O4 Po1 Ti1 (001) surface (I4_1/amd) | ML-r²SCAN | ionization energy: 6.62 eV
N6 Th3 W1 (110) surface (Cmc2_1) | ML-r²SCAN | ionization energy: 4.24 eV
K2 Ni1 O4 Ti1 (010) surface (P2_1/c) | ML-r²SCAN+U | ionization energy: 3.74 eV
Mg1 O2 Rb2 (010) surface (Ibam) | ML-r²SCAN | ionization energy: 2.17 eV
As1 Be1 Sc1 Se1 (001) surface (P2_1) | ML-r²SCAN | ionization energy: 5.52 eV
defect chalcopyrite zinc indium telluride (130) surface | ML-r²SCAN | ionization energy: 5.41 eV
Cl6 O1 S1 Zr1 (011) surface (P2_1/c) | ML-r²SCAN+rVV10 | ionization energy: 7.86 eV
Sr5Nb4O15 (P-3m1), (0001) surface | ML-r²SCAN | ionization energy: 5.46 eV
CaMg(SO4)2 (C2/m), (31-1) surface | ML-r²SCAN+U | ionization energy: 7.86 eV
CdIn4P4Se (R3m), (11-20) surface | ML-r²SCAN+rVV10 | ionization energy: 5.52 eV
Ba1 Cu1 S2 Sc1 Se1 (112) surface (Cmcm) | ML-r²SCAN | ionization energy: 4.17 eV
Ba23HgMo8O48 (P-1), (111) surface | ML-r²SCAN | ionization energy: 3.86 eV